Machine-learning estimates, not calculations

c-Si, defect pair of a Cr interstitial and a Fe interstitial by ML-predicted HSE06 → pair binding energy for Cr_i^{+1} + Fe_i^{+1} → (Cr_i–Fe_i)^{+2} (positive means attraction) 0.14 eV
rutile SnO2 (#136), defect pair of a substitutional Ag impurity at the Sn site and a Sn vacancy by surrogate HSE06 → pair binding energy for Ag_Sn^{-2} + V_Sn^{0} → (Ag_Sn–V_Sn)^{-2} (positive means attraction) 1.58 eV
HfO2 (Pca21), B on Hf's site next to Fe on Hf's site by ML-estimated HSE06 → pair binding energy for EF = Ev + Eg/2 (positive means attraction) 0.11 eV
4H-SiC (#186), defect pair of a substitutional Be impurity at the C site and a substitutional Mg impurity at the Si site by ML-estimated HSE06 → pair binding energy for Be_C^{-1} + Mg_Si^{-2} → (Be_C–Mg_Si)^{-3} (positive means attraction) -0.77 eV
zinc-blende GaSb, defect pair of a substitutional C impurity at the Ga site and a Sb vacancy by ML-estimated HSE06 → pair binding energy for p-type limit, EF = Ev (positive means attraction) 0.43 eV
Ge-I, defect pair of Bi on a lattice site and a Li interstitial by ML-estimated HSE06 → pair binding energy for n-type limit, EF = Ec (positive means attraction) 0.06 eV
α-Al2O3 (R-3c), Si on Al's site next to interstitial Cu by ML-predicted HSE06 → pair binding energy for neutral defects (positive means attraction) 3.42 eV
beta-Si3N4 (#176), defect pair of a substitutional Be impurity at the Si site and a substitutional Zr impurity at the Si site by ML-HSE06 → pair binding energy for Be_Si^{0} + Zr_Si^{0} → (Be_Si–Zr_Si)^{0} (positive means attraction) 0.7 eV
C (#227), defect pair of Si on a lattice site and a Be interstitial by estimated HSE06 → pair binding energy for Si_C^{0} + Be_i^{0} → (Si_C–Be_i)^{0} (positive means attraction) 0.08 eV
quartz (SiO2) (#154), defect pair of a substitutional As impurity at the Si site and a Na interstitial by ML-predicted HSE06 → pair binding energy for As_Si^{+1} + Na_i^{+1} → (As_Si–Na_i)^{+2} (positive means attraction) -1.27 eV
HfZrO4 (Pc), Ga on Hf's site next to interstitial O, an ordered alloy by ML-HSE06 → pair binding energy for Ga_Hf^{0} + O_i^{+2} → (Ga_Hf–O_i)^{+2} (positive means attraction) 0.95 eV
hexagonal BN, defect pair of a substitutional Ga impurity at the B site and a substitutional Ga impurity at the N site by surrogate HSE06 → pair binding energy for Ga_B^{0} + Ga_N^{-1} → (Ga_B–Ga_N)^{-1} (positive means attraction) 1.21 eV
ZB GaAs, defect pair of a substitutional Cl impurity at the As site and a substitutional Sn impurity at the Ga site by ML-estimated HSE06 → pair binding energy for Cl_As^{+1} + Sn_Ga^{+1} → (Cl_As–Sn_Ga)^{+2} (positive means attraction) -0.12 eV
CuAu-type In0.5Ga0.5As, defect pair of a substitutional Sb impurity at the Ga site and a H interstitial, ordered alloy phase by ML-estimated HSE06 → pair binding energy for Sb_Ga^{+2} + H_i^{+1} → (Sb_Ga–H_i)^{+3} (positive means attraction) -0.7 eV
hexagonal GaN, defect pair of a substitutional Mg impurity at the Ga site and a substitutional Y impurity at the Ga site by estimated HSE06 → pair binding energy for EF = Ev + Eg/2 (positive means attraction) 0.01 eV
zinc-blende ZnS (F-43m), La on Zn's site next to Lu on Zn's site by ML-estimated HSE06 → pair binding energy for La_Zn^{+1} + Lu_Zn^{0} → (La_Zn–Lu_Zn)^{+1} (positive means attraction) 0.15 eV
indium gallium zinc oxide (InGaZnO4) (#10), defect pair of a substitutional Se impurity at the O site and a substitutional Se impurity at the O site, ordered alloy phase by ML-estimated HSE06 → pair binding energy for p-type limit, EF = Ev (positive means attraction) -0.81 eV
wurtzite ZnO (#186), defect pair of a substitutional Te impurity at the O site and a Cr interstitial by ML-predicted HSE06 → pair binding energy for n-type limit, EF = Ec (positive means attraction) 0.26 eV
baddeleyite (ZrO2), defect pair of a substitutional C impurity at the O site and a N interstitial by estimated HSE06 → pair binding energy for C_O^{-2} + N_i^{-2} → (C_O–N_i)^{-4} (positive means attraction) -0.76 eV
fluorite CaF2, defect pair of a substitutional Be impurity at the Ca site and a substitutional Zr impurity at the Ca site by ML-HSE06 → pair binding energy for EF = Ev + Eg/2 (positive means attraction) 0.58 eV
hafnon (HfSiO4), defect pair of a substitutional B impurity at the Si site and a substitutional P impurity at the Hf site by ML-predicted HSE06 → pair binding energy for p-type limit, EF = Ev (positive means attraction) 0.27 eV
zinc-blende InP (#216), defect pair of a substitutional Zn impurity at the In site and a Mn interstitial by estimated HSE06 → pair binding energy for Zn_In^{-1} + Mn_i^{+2} → (Zn_In–Mn_i)^{+1} (positive means attraction) 0.99 eV
anatase TiO2, defect pair of a substitutional As impurity at the Ti site and a Ni interstitial by ML-estimated HSE06 → pair binding energy for neutral defects (positive means attraction) 0.68 eV
zinc-blende SiGe (F-43m), N on Ge's site next to P on Si's site, an ordered alloy by ML-HSE06 → pair binding energy for N_Ge^{-1} + P_Si^{+1} → (N_Ge–P_Si)^{0} (positive means attraction) 1.22 eV
2H-AlN, defect pair of a substitutional La impurity at the Al site and a substitutional Ta impurity at the Al site by estimated HSE06 → pair binding energy for La_Al^{0} + Ta_Al^{+2} → (La_Al–Ta_Al)^{+2} (positive means attraction) 0.26 eV